ZrF$_2$ (zirconium(II) fluoride)    ML-estimated thermal expansion coefficient    10.2 10⁻⁶/K

As a reference point, La$_3$InO$_6$ has an ML-estimated linear expansion coefficient of 7.5 10⁻⁶/K.

What's the ML-estimated coefficient of thermal expansion of Ta$_3$Ge? It's 4.3 10⁻⁶/K.